ML-r2SCAN gives tetragonal Ca$_2$TiIr$_4$As$_3$ in P-4m2 a bulk modulus B$_0$ of 154 GPa.